Task: estimate the ML-r²SCAN result for BaAu3Sn intermetallic (I4mm, no. 107).
Answer: density of states at the Fermi energy 0.427 per eV per atom

Task: estimate the ML-r²SCAN result for YCoTeO6 (P-31c).
Answer: Poisson's ratio ν 0.285

Q: What does ML-r²SCAN give for Y4ZrZn5 intermetallic (C2/m, no. 12)?
A: The reflectivity at 650 nm is 52.6 %.

Task: estimate the ML-r²SCAN result for Mg28Cu8RuRh7 intermetallic (Imm2, no. 44).
Answer: single-crystal elastic constant C33 118 GPa

Task: estimate the ML-r²SCAN result for LaNiBe intermetallic (P4/nmm, no. 129).
Answer: E_coh per atom 4.29 eV/atom

Task: estimate the ML-r²SCAN result for La4CoP4Rh7 (C2/m).
Answer: unscreened Drude plasma energy 2.22 eV

Task: estimate the ML-r²SCAN result for NaCr2(O2)3 (P4_2/mnm, no. 136).
Answer: E_coh per atom 4.55 eV/atom

Task: estimate the ML-r²SCAN result for Ag4AuZn10 intermetallic (C2/m, no. 12).
Answer: reflectivity at 650 nm 77.2 %

Q: What does ML-r²SCAN give for Sr4Pd3Mg intermetallic (Pmm2, no. 25)?
A: The bulk modulus of elasticity is 33 GPa.

Q: What does ML-r²SCAN give for TlAg6O8(SO3) (Fmm2, no. 42)?
A: The width of the photon-energy range with hyperbolic dispersion is 0.003 eV.

Q: What does ML-r²SCAN give for YNpTlNiSe2S2 (C2/m, no. 12)?
A: The magnetization M is 0.001 Bohr magnetons per atom.

Q: What does ML-r²SCAN give for ordered Mg0.5Zn0.5Se (R3m, no. 160)?
A: The r²SCAN energy gap without spin-orbit interaction is 2.22 eV.

Q: What does ML-r²SCAN give for FrTiPb3IO10 (P6322)?
A: The vibrational free energy at 298 K is 11 meV atom⁻¹.

Q: What does ML-r²SCAN with HSE06 band edges give for a La substitutional on Hg (LaHg) in HgH4F5 (I4_1/a, no. 88) (in the growth that favours it most) (remark: further charges may be stable)?
A: The formation energy (charge +1, Fermi level at VBM) is -1.89 eV.

Task: estimate the ML-r²SCAN+rVV10 result for Mo (110)/spinel-type ZnGa2O4 (001) (remark: this method failed a lab check).
Answer: Young–Dupré contact angle 120 °

Task: estimate the ML-r²SCAN+rVV10 result for the rubidium palladium molybdenum sulfide Rb2PdMoS4 (Fddd, no. 70).
Answer: κ_ph,min 0.402 W/mK